Surrogate-model predictions for materials that may not exist (not calculations):

YMgAlSiO6 (Ibca), aluminum vacancy (VAl) | ML-HSE06 (remark: further charges may be stable) | transition level above valence band (0/-1): 1.54 eV
YInO3 (P63cm), substitutional magnesium impurity at the indium site (MgIn) | ML-r2SCAN with HSE06 band edges (remark: further charges may be stable) | transition level above valence band (0/-1): 1.09 eV
In6Se7 (P21/m), substitutional antimony impurity at the selenium site (SbSe) | ML-r2SCAN+rVV10 with HSE06 band edges (remark: further charges may be stable) | transition level above valence band (0/-1): 0.00 eV
KOH·3H2O (P21/c), potassium vacancy (VK) | ML-HSE06 (remark: further charges may be stable) | transition level above valence band (0/-1): 1.31 eV
Ag2InBS4 (I-4), Mg on In's site | ML-r2SCAN with HSE06 band edges (remark: further charges may be stable) | transition level above valence band (0/-1): 0.11 eV
NaGaGeAs2 (R3m), Ga vacancy | ML-r2SCAN+rVV10 with HSE06 band edges (remark: further charges may be stable) | transition level above valence band (0/-1): 0.00 eV
ZrS2 (R-3m), Ho on Zr's site | ML-r2SCAN+rVV10 with HSE06 band edges (remark: further charges may be stable; 4f levels left out) | transition level above valence band (0/-1): 0.02 eV
C3H12F3N (Pnma), substitutional chromium impurity at the nitrogen site (CrN) | ML-DD-RSH-CAM (remark: further charges may be stable) | transition level above valence band (0/-1): 8.70 eV
wurtz-stannite Cu2CdSiS4, substitutional lithium impurity at the cadmium site (LiCd) | ML-HSE06 (remark: further charges may be stable) | transition level above valence band (0/-1): 0.09 eV
C24H18Cu2Se2N4O3 (C2), H vacancy | ML-HSE06 (remark: further charges may be stable) | transition level above valence band (0/-1): 1.50 eV
MgIn3SnP5 (P1), Li on Mg's site | ML-DD-RSH-CAM (remark: further charges may be stable) | transition level above valence band (0/-1): 0.04 eV
BaAl(ScO3)F2 (P-62c), Mg on Sc's site | ML-DD-RSH-CAM (remark: further charges may be stable) | transition level above valence band (0/-1): 2.56 eV
RbAlSi (P63/mmc), silicon vacancy (VSi) | ML-HSE06 (remark: further charges may be stable) | transition level above valence band (0/-1): 0.64 eV
Sr4Ta2O9 (P63/m), substitutional tungsten impurity at the tantalum site (WTa) | ML-r2SCAN with HSE06 band edges (remark: further charges may be stable) | transition level above valence band (0/-1): 4.73 eV
Y8AgIn7O24 (P-1), substitutional nitrogen impurity at the oxygen site (NO) | ML-r2SCAN with HSE06 band edges (remark: further charges may be stable) | transition level above valence band (0/-1): 1.69 eV
Sr2SF2 (I4/mmm), fluorine vacancy (VF) | ML-r2SCAN with HSE06 band edges (remark: further charges may be stable) | transition level above valence band (0/-1): 4.05 eV